Properties predicted by machine learning for known or invented materials.

Sc4ZrGa3 [P4/mmm] by ML-DFT (r2SCAN) -> shear modulus 42.7 GPa